# ML estimates for materials that may not exist (not first-principles results)

| Compound | Space group | Theory | Remark | Highest Γ-point phonon frequency [cm^-1] |
|---|---|---|---|---|
| K$_{2}$O$_{3}$Sn | C2/c | ML-r2SCAN | without LO-TO splitting | 692 |
| BaO$_{7}$Sc$_{4}$ | P6$_{3}$/m | ML-r2SCAN | without LO-TO splitting | 732 |
| F$_{6}$MgMoNa | P$\bar{3}$1c | ML-r2SCAN+rVV10 | without LO-TO splitting | 567 |
| Ca$_{2}$O$_{6}$OsPt | P$\bar{1}$ | ML-r2SCAN | without LO-TO splitting | 722 |
| IrLu$_{6}$O$_{12}$ | R$\bar{3}$ | ML-r2SCAN | without LO-TO splitting | 731 |
| F$_{6}$Mg$_{2}$Ni | P$\bar{1}$ | ML-r2SCAN | without LO-TO splitting | 551 |
| Ag$_{3}$CuS$_{2}$ | P1 | ML-r2SCAN | without LO-TO splitting | 349 |
| CrHf$_{2}$Mo$_{3}$Nb$_{6}$S$_{6}$ | P4mm | ML-r2SCAN | without LO-TO splitting | 361 |
| O$_{4}$STe | Pnma | ML-HSE06 | without LO-TO splitting | 1230 |
| AgLa$_{5}$Te$_{4}$ | I4/m | ML-r2SCAN+rVV10 | without LO-TO splitting | 153 |
| HfO$_{8}$Sb$_{2}$Zn | C2/c | ML-HSE06 | without LO-TO splitting | 806 |
| CuO$_{3}$Si | Pmma | ML-r2SCAN+rVV10 | without LO-TO splitting | 1073 |
| CoLiSiTi | F$\bar{4}$3m | ML-r2SCAN | without LO-TO splitting | 452 |
| BaPdF4 | Cc | ML-r2SCAN+U | without LO-TO splitting | 527 |
| BBaLiO$_{3}$ | P2$_{1}$/c | ML-r2SCAN | without LO-TO splitting | 1277 |
| H$_{4}$K$_{6}$O | R$\bar{3}$c | ML-r2SCAN | without LO-TO splitting | 905 |
| CaNiO$_{2}$ | P4/mmm | ML-PBEsol+U | without LO-TO splitting | 475 |
| Ir$_{2}$S$_{7}$Se$_{26}$Sn$_{29}$ | Pm | ML-r2SCAN+rVV10 | without LO-TO splitting | 277 |
| C$_{8}$H$_{10}$N$_{8}$O$_{4}$Zn$_{2}$ | C2/c | ML-r2SCAN+rVV10 | without LO-TO splitting | 3400 |
| LaMgAlZn2Sn | P-62m | ML-r2SCAN | without LO-TO splitting | 294 |
| Au$_{2}$F$_{8}$Zn | P2$_{1}$/c | ML-r2SCAN | without LO-TO splitting | 633 |
| C$_{6}$H$_{6}$ClN$_{3}$O$_{2}$ | Pc | ML-r2SCAN+rVV10 | without LO-TO splitting | 3195 |
| O$_{5}$Ta$_{2}$ | P2$_{1}$/m | ML-r2SCAN+rVV10 | without LO-TO splitting | 958 |
| B$_{6}$Ba$_{7}$CeO$_{18}$ | R$\bar{3}$ | ML-r2SCAN | without LO-TO splitting | 1318 |
| Sr2TaMnO6 | Cmc21 | ML-r2SCAN+U | without LO-TO splitting | 844 |
| Ho₃CuSiS₇ | P6₃, no. 173 | ML-r2SCAN | without LO-TO splitting | 556 |
| Bi2OSe2 | P4/nmm | ML-r2SCAN+rVV10 | without LO-TO splitting | 422 |
| BCsO$_{8}$S$_{2}$ | P2/c | ML-r2SCAN | without LO-TO splitting | 1394 |
| Ba5Pa4O15 | R3m | ML-r2SCAN | without LO-TO splitting | 750 |
| Mg$_{2}$O$_{5}$Ta$_{2}$ | P$\bar{1}$ | ML-r2SCAN | without LO-TO splitting | 701 |
| chalcopyrite Al$_{0.5}$Ga$_{0.5}$P | - | ML-r2SCAN | without LO-TO splitting | 441 |
| B$_{6}$Ni$_{12}$Sr | I$\bar{4}$3m | ML-r2SCAN | without LO-TO splitting | 632 |